Surrogate-model predictions.

With ML-r²SCAN, we obtain for Na2LaBiS2O10 [Pc] (remark: without LO-TO splitting) an ω_max(Γ) of 1139 cm-1.

Calculations on RbY(SeO4)2 [P-3] with ML-HSE06 yield an estimated band gap E_g of 6.31 eV.

Calculations on Ba2Sr4Mg3Ti6O21 [C2/m] with ML-r²SCAN (remark: without LO-TO splitting) yield an ω_max(Γ) of 806 cm-1.

Calculations on RhSi deposited on O-terminated diamond(001) with ML-r²SCAN yield an interface energy per unit area of -1.10 J/m^2.

Calculations on AgGa5Al2 [P1] with ML-PBEsol yield an estimated band gap E_g of 0.00 eV.

With ML-r²SCAN, we obtain for Ba4Zn2PH4F21 [Pnma] a m_e* of 0.72 mₑ.

With ML-r²SCAN, we obtain for K solute in Ag at 800 K a grain boundary segregation free energy of -0.79 eV.

Calculations on TaHg2W3N3O9 [Pnma] with ML-r²SCAN yield an estimated band gap E_g of 1.94 eV.